ML estimates for real and hypothetical materials (not first-principles results)

ML-r²SCAN run on Mg₄GaCu (space group Amm2) finished: interband ε2 (0.75 eV) = 85